Surrogate-model predictions

| Formula | Symmetry | System | Functional | Result |
|---|---|---|---|---|
| rhombohedral LaAlO3 | - | pair made of Cl at an interstitial site and a Zr-on-Al substitution | ML-predicted HSE06 | binding energy (positive if bound) for (Zr_Al-Cl_i)••• from Zr_Al• + Cl_i•• -0.04 eV |
| Si | - | pair made of vanadium on a lattice site and Pd on a lattice site | ML-HSE06 | binding energy (positive if bound) for neutral pair from neutral constituents 1.08 eV |
| HfSiO4 | I41/amd | Sc on Hf's site next to Sc on Si's site | surrogate HSE06 | binding energy (positive if bound) for (Sc_Hf-Sc_Si)′ from Sc_Hf′ + Sc_Si× 0.34 eV |
| rutile SnO2 | - | pair made of a Li-on-Sn substitution and a Li-on-Sn substitution | ML-HSE06 | binding energy (positive if bound) for (Li_Sn-Li_Sn)′ from Li_Sn′ + Li_Sn× 2.21 eV |
| wurtzite GaN | P63mc | C on Ga's site next to interstitial C | ML-estimated HSE06 | binding energy (positive if bound) for (C_Ga-C_i)• from C_Ga• + C_i× 2.98 eV |
| alpha-Al2O3 | R-3c | Zr on Al's site next to interstitial C | surrogate HSE06 | binding energy (positive if bound) for (Zr_Al-C_i)′′′ from Zr_Al′ + C_i′′ 1.39 eV |
| 4H-SiC | P63mc | K on Si's site next to N on C's site | ML-HSE06 | binding energy (positive if bound) for neutral pair from neutral constituents 4.18 eV |
| Ge | - | pair made of N on a lattice site and Mn on a lattice site | estimated HSE06 | binding energy (positive if bound) for (Mn_Ge-N_Ge)′′ from Mn_Ge′ + N_Ge′ 0.97 eV |
| wurtzite AlN | P63mc | Fe on Al's site next to Zn on Al's site | ML-HSE06 | binding energy (positive if bound) for (Fe_Al-Zn_Al)′′ from Fe_Al′ + Zn_Al′ -0.49 eV |
| quartz (SiO2) | P3221 | pair made of a Li-on-Si substitution and a Li-on-Si substitution | ML-predicted HSE06 | binding energy (positive if bound) for neutral pair from neutral constituents 4.39 eV |
| m-HfO2 | - | pair made of a W-on-Hf substitution and a Mo-on-Hf substitution | ML-predicted HSE06 | binding energy (positive if bound) for neutral pair from neutral constituents 0.05 eV |
| c-BN | - | pair made of a Zr-on-B substitution and a Zn-on-B substitution | surrogate HSE06 | binding energy (positive if bound) for Fermi energy at mid-gap 0.81 eV |
| anatase TiO2 | I41/amd | Ba on Ti's site next to a vacancy of O | ML-HSE06 | binding energy (positive if bound) for (Ba_Ti-V_O)× from Ba_Ti′′ + V_O•• 0.93 eV |
| monoclinic indium gallium zinc oxide (InGaZnO4) | P2/m | pair made of F at an interstitial site and a S-on-O substitution, compositionally ordered alloy | ML-estimated HSE06 | binding energy (positive if bound) for Fermi energy at the conduction band edge 0.32 eV |
| 2H-MoS2 | P63/mmc | In on Mo's site next to interstitial Li | ML-HSE06 | binding energy (positive if bound) for neutral pair from neutral constituents 1.91 eV |
| cubic C | Fd-3m | pair made of vanadium at an interstitial site and Mg on a lattice site | ML-HSE06 | binding energy (positive if bound) for neutral pair from neutral constituents 6.53 eV |
| β-Ga2O3 | C2/m | pair made of vanadium at an interstitial site and the O self-interstitial | ML-predicted HSE06 | binding energy (positive if bound) for Fermi level at the host's own trapped hole's level -0.67 eV |
| monoclinic ZrO2 | - | pair made of the Zr vacancy and a Mn-on-Zr substitution | ML-predicted HSE06 | binding energy (positive if bound) for Fermi energy at mid-gap -0.16 eV |
| bixbyite Y2O3 | - | pair made of a Cu-on-Y substitution and a Be-on-Y substitution | ML-HSE06 | binding energy (positive if bound) for (Be_Y-Cu_Y)′′ from Be_Y′ + Cu_Y′ 0.37 eV |
| monoclinic hafnium zirconium oxide (HfZrO4) | Pc | pair made of the Zr vacancy and a Na-on-Zr substitution, compositionally ordered alloy | estimated HSE06 | binding energy (positive if bound) for (Na_Zr-V_Zr)′′′′′′′ from Na_Zr′′′ + V_Zr′′′′ -1.27 eV |
| zinc oxide (ZnO) | - | pair made of Cu at an interstitial site and a N-on-O substitution | ML-HSE06 | binding energy (positive if bound) for (N_O-Cu_i)× from N_O′ + Cu_i• 0.97 eV |
| indium phosphide (InP) | - | pair made of a Zr-on-In substitution and a C-on-In substitution | ML-predicted HSE06 | binding energy (positive if bound) for (C_In-Zr_In)× from C_In′ + Zr_In• 0.59 eV |
| wurtzite BeO | P63mc | K on Be's site next to W on Be's site | ML-estimated HSE06 | binding energy (positive if bound) for neutral pair from neutral constituents 4.95 eV |
| 2H-WSe2 | - | pair made of a Sc-on-W substitution and a F-on-Se substitution | surrogate HSE06 | binding energy (positive if bound) for (F_Se-Sc_W)× from F_Se• + Sc_W′ 1.6 eV |